Surrogate-model predictions

cubic SnTe(100) grown on trigonal SnSe2(0001) by surrogate r2SCAN+rVV10 => work of separation 0.33 J/m²
cubic MnSe(100) grown on rhombohedral LaAlO3(01-12) by surrogate r2SCAN+rVV10 => work of separation 1.23 J/m²
cubic TiC(100) grown on α-W(100) by surrogate r2SCAN+rVV10 => work of separation 6.27 J/m²
hexagonal C(0001) grown on hexagonal NiSb(0001) by surrogate r2SCAN+rVV10 => work of separation 1.21 J/m²